compound & space group & theory & result \\
\hline
Ca$_{4}$IrO$_{6}$(11$\bar{2}$0) slab & R$\bar{3}$c, No. 167 & ML-r²SCAN & adsorption energy of O by r2SCAN 1.69 eV \\
CaLuHf$_{2}$N$_{4}$(0001) slab & R$\bar{3}$m, No. 166 & ML-RPBE & adsorption energy of CO by RPBE -1.16 eV \\